Estimated by a model fitted to DFT

Compound	Symmetry	Case	Theory	Remark	Result
wurtzite AlN	P63mc	In at a site normally held by Al with the Ta_Al substitutional defect as its nearest neighbour	estimated HSE06	shallow levels aren't counted	ε(+2/+1) referenced to the valence band edge 3.51 eV
monoclinic HfO2	-	Al on the Hf site paired with Li on the Hf site	estimated HSE06	shallow levels aren't counted	E(-2/-4) − E_VBM 2.26 eV
beta-Ga2O3	C2/m	F-on-O substitution in the first coordination shell of interstitial Cr	surrogate HSE06	shallow levels aren't counted	ε(+4/+3) − E_V 1.06 eV
θ-Al2O3	-	interstitial C as a nearest neighbour of Ni at a site normally held by Al	ML-HSE06	shallow levels aren't counted	energy of the +2/+1 transition above the valence band top 1.04 eV